Estimates for ideal, clean interfaces

- α-Pt₂Si(100)/orthorhombic RuGa₂(111): ML-r2SCAN+rVV10 (remark: this method failed a lab check: work of separation) work of interfacial separation 2.91 J/m^2
- cubic BeSe(110)/cubic BaF₂(110): ML-r2SCAN+rVV10 work of interfacial separation 0.28 J/m^2
- C49 ZrSi₂(010)/monoclinic Nb₂Se₃(10-1): ML-r2SCAN+rVV10 work of interfacial separation 1.88 J/m^2
- trigonal SrMg₂As₂(0001)/monoclinic HfSe₃(001): ML-r2SCAN+rVV10 work of interfacial separation 0.63 J/m^2
- bcc K(111)/trigonal TiSe₂(0001): ML-r2SCAN+rVV10 work of interfacial separation 1.2 J/m^2
- hexagonal NbSe₂(0001)/orthorhombic PdGe(011): ML-r2SCAN+rVV10 work of interfacial separation 0.97 J/m^2
- orthorhombic AlGaN₂(110) [wurtzite (10-10)]/orthorhombic Sr₂Ge(100): ML-r2SCAN+rVV10 work of interfacial separation 1.52 J/m^2
- C2/m NbTe2(10-1) on Pnma PdSi(011): ML-r2SCAN+rVV10 work of interfacial separation 0.74 J/m^2
- tetragonal TiAl(101)/tetragonal Ba₂SnO₄(001): ML-r2SCAN+rVV10 (remark: this method failed a lab check: work of separation) work of interfacial separation 1.2 J/m^2
- Pmmn CuTe(001) on Cmcm ScGe(001): ML-r2SCAN+rVV10 work of interfacial separation 0.76 J/m^2
- B₂₇-TiB(101)/orthorhombic YCuS₂(100): ML-r2SCAN+rVV10 (remark: this method failed a lab check: work of separation) work of interfacial separation 1.9 J/m^2
- P6/mmm LaGa2(0001) on Pm-3m TiTc(111): ML-r2SCAN+rVV10 work of interfacial separation 4.38 J/m^2
- fcc Au(100)/cubic Cu₃TaS₄(100): ML-r2SCAN+rVV10 (remark: this method failed a lab check: work of separation) work of interfacial separation 1.14 J/m^2
- cubic CdTe(110)/orthorhombic RbO(011): ML-r2SCAN+rVV10 work of interfacial separation 0.26 J/m^2
- orthorhombic Cu₃Ge(001)/orthorhombic Ir₃Si₄(100): ML-r2SCAN+rVV10 work of interfacial separation 2.52 J/m^2
- P6/mmm NbAu2(10-10) on P4/mbm Hf3Si2(100): ML-r2SCAN+rVV10 work of interfacial separation 4.81 J/m^2